Estimates, from a fitted model

# ML-estimated energy gap [eV]
CdSi0.04Sn0.96P2: 1.3
GaCo2BO5: 3.1
C6Br1.8Cl4.2: 3.6
Ru4BrI3O4: 1.0
RuO(SO4): 1.4
Na0.4Li1.6TiMo3O12: 3.2
InLaP2O8: 5.3
CsMgCI4Cl3: 3.7
Ag7Ta3PbS12: 2.0
ErTl2GaSe4: 1.6
Sr3AlP3: 1.6
Li4C5O12 (P-1, No. 2): 6.9
BiFe0.6In0.4O3: 2.0
NaI0.85Br0.15: 5.6
Li0.99KAg0.01Se (P4/nmm, No. 129): 3.2
SrLaBrO2: 4.9
CPSi: 2.1
Cu0.892In5.0628Al0.4402S7.605: 1.5
Cs2SnBr3Cl3: 3.5
Bi0.56Y0.44PO4 (I41/amd, No. 141): 4.6
MgSi0.9Ge0.1O3: 7.7
K2Er2Ti3O10: 3.4
Cs4IrSe4: 1.3
Ba1.8Sr0.2HfS2Se2: 1.6